Estimates, from a fitted model

Each compound, then its ML-estimated elastic constant C12 [gigapascals]
strontium lithium fluoride SrLiF<sub>3</sub> 41.9
Co8.16Mo4.84 183
lithium sodium chloride Li<sub>0.05</sub>Na<sub>0.95</sub>Cl 12.9
intermetallic W<sub>0.7</sub>Ta<sub>0.3</sub> 192
Mg<sub>0.99</sub>Mn<sub>0.01</sub>O<sub>2</sub>H<sub>2</sub> 42.6
PN 21.7
intermetallic Cu<sub>0.9977</sub>Pd<sub>0.0023</sub> 124
intermetallic CuPt<sub>4</sub> 218